Surrogate-model predictions

1. FeB-type TiB(101) deposited on B3 BeTe(110): estimated r2SCAN+rVV10 (remark: this method failed a lab check: work of separation) work of separation 1.9 J/m²